# Estimates from a network trained on simulations for materials that may not exist (not calculations)

ML-r2SCAN run on Sr2Au9Zn3 in C2/c, #15, neutral zinc monovacancy, Zn-rich growth conditions finished: defect formation enthalpy ΔH_f = 1.01 eV
ML-r2SCAN run on AlTi2Se2S2 in Imm2, #44, neutral sulfur monovacancy, S-rich growth conditions finished: defect formation enthalpy ΔH_f = 3.86 eV
ML-r2SCAN run on YIrO5 in P-1, neutral Y vacancy, Y-rich finished: defect formation enthalpy ΔH_f = 11.64 eV
ML-r2SCAN run on FrPbF3 in R3c, #161, neutral lead monovacancy, Pb-rich growth conditions finished: defect formation enthalpy ΔH_f = 4.53 eV
ML-r2SCAN run on MgTiZnMoN4 in P1, neutral Mo vacancy, Mo-rich finished: defect formation enthalpy ΔH_f = 3.52 eV
ML-r2SCAN run on Cd8V7O24 in P3m1, #156, neutral oxygen monovacancy, O-rich growth conditions finished: defect formation enthalpy ΔH_f = 3.29 eV
ML-r2SCAN run on SrPdP in P63/mmc, neutral Pd vacancy, Pd-rich finished: defect formation enthalpy ΔH_f = 1.34 eV
ML-r2SCAN+rVV10 run on C10H14N2O4S in P-1, #2, neutral oxygen monovacancy, O-rich growth conditions finished: defect formation enthalpy ΔH_f = 1.83 eV
ML-r2SCAN run on SmMoO4Br in C2/m, neutral Sm vacancy, Sm-rich finished: defect formation enthalpy ΔH_f = 12.38 eV
ML-r2SCAN run on BaRaScGeO6 in Pnma, #62, neutral oxygen monovacancy, O-rich growth conditions finished: defect formation enthalpy ΔH_f = -0.41 eV
ML-r2SCAN run on Ti2CH2 in P-3m1, #164, neutral carbon monovacancy, C-rich growth conditions finished: defect formation enthalpy ΔH_f = 1.86 eV
ML-r2SCAN run on RuSi2 in P6222, neutral Ru vacancy, Ru-rich finished: defect formation enthalpy ΔH_f = 3.41 eV
ML-r2SCAN+rVV10 run on TaPNBr7 in P21/c, #14, neutral bromine monovacancy, Br-rich growth conditions finished: defect formation enthalpy ΔH_f = 1.76 eV
ML-r2SCAN run on RbYO2 in C2/c, #15, neutral oxygen monovacancy, O-rich growth conditions finished: defect formation enthalpy ΔH_f = 6.82 eV
ML-r2SCAN run on PbY8Ta3O21 in P1, #1, neutral oxygen monovacancy, O-rich growth conditions finished: defect formation enthalpy ΔH_f = 1.86 eV
ML-r2SCAN run on Cu2HgGe2S5 in C2221, #20, neutral copper monovacancy, Cu-rich growth conditions finished: defect formation enthalpy ΔH_f = 0.56 eV
ML-r2SCAN run on Ir5GaAl2B2 in P4/mbm, #127, neutral gallium monovacancy, Ga-rich growth conditions finished: defect formation enthalpy ΔH_f = 0.80 eV
ML-r2SCAN run on CdCa3Se4 in P-1, #2, neutral selenium monovacancy, Se-rich growth conditions finished: defect formation enthalpy ΔH_f = 3.51 eV
ML-r2SCAN run on Si2(ZrN2)N2 in Aea2, #41, neutral nitrogen monovacancy, N-rich growth conditions finished: defect formation enthalpy ΔH_f = 4.07 eV
ML-r2SCAN+U run on BaNi(SeO3)2 in C2/c, neutral O vacancy, O-rich finished: defect formation enthalpy ΔH_f = 2.38 eV
ML-r2SCAN run on La6Ho23P in Fm-3m, #225, neutral phosphorus monovacancy, P-rich growth conditions finished: defect formation enthalpy ΔH_f = 3.94 eV
ML-HSE06+D3 run on In2SnS4 in R-3m, #166, neutral sulfur monovacancy, S-rich growth conditions finished: defect formation enthalpy ΔH_f = 1.73 eV
ML-r2SCAN+rVV10 run on CaSiSe3 in R-3, neutral Si vacancy, Si-rich finished: defect formation enthalpy ΔH_f = 3.10 eV
ML-r2SCAN+rVV10 run on SnTe in P63/mmc, #194, neutral tellurium monovacancy, Te-rich growth conditions finished: defect formation enthalpy ΔH_f = 2.12 eV